Estimated by a model fitted to DFT

With ML-HSE06, we obtain for Sc occupying one Si site as a nearest neighbour of Mn at an interstitial site in zinc-blende SiC (remark: shallow levels aren't counted) a transition level for +2/+1 relative to the VBM of 0.6 eV.
Calculations on interstitial Li with one O atom in place of a host N atom as its nearest neighbour in wurtzite GaN with ML-estimated HSE06 yield a binding energy associated with O_N(+1) + Li_i(+1) → O_N–Li_i(+2) of -0.55 eV.
With ML-estimated HSE06, we obtain for As on the O site paired with a missing O atom in rutile TiO2 (P42/mnm) (remark: shallow levels aren't counted) a transition level above valence band (+5/+3) of 1.74 eV.
Calculations on a complex of carbon replacing a gallium atom and iron at a gallium site in beta-Ga2O3 with ML-HSE06 (remark: shallow levels aren't counted) yield a position of the +3/+2 level above the VBM of 0.09 eV.
With ML-estimated HSE06, we obtain for a complex of As on the O site and a Sn atom occupying a Ge site in quartz-type GeO2 (remark: shallow levels aren't counted) a E(+1/0) − E_VBM of 2.5 eV.
Calculations on Cu atom at an interstitial site carrying total charge +2 in Y2O3 (bixbyite) with surrogate HSE06 yield an energy barrier for diffusion (excluding formation) of 0.93 eV.
With estimated HSE06, we obtain for a nearest-neighbor pair of interstitial O and a Co interstitial in wurtzite AlN (remark: shallow levels aren't counted) a E(+3/+2) − E_VBM of 0.01 eV.
Calculations on a Cr_i interstitial paired with a nickel atom at an interstitial site in hexagonal La2O3 with surrogate HSE06 (remark: shallow levels aren't counted) yield a transition level for +4/+3 relative to the VBM of 1.98 eV.
With ML-predicted HSE06, we obtain for a single Ba atom replacing Zn paired with Sc on the Ga sublattice at nearest-neighbour distance in InGaZnO4 (P2/m) (an ordered alloy) a binding energy (positive if they attract) (between neutral defects) of 0.11 eV.
With surrogate HSE06, we obtain for a La_Ga substitution beside beryllium at a gallium site in zinc-blende GaAs a binding energy when E_F lies at the valence band's top of 0.21 eV.
With ML-predicted HSE06, we obtain for a nearest-neighbor pair of a nickel interstitial and niobium substituting for tin in cassiterite (SnO2) a complex binding energy with E_F at mid-gap of -0.62 eV.
With ML-estimated HSE06, we obtain for a complex of carbon at an oxygen site and a copper atom at an interstitial site in zircon, ZrSiO4 a pair binding energy for a Fermi level at the valence band's top of -3.55 eV.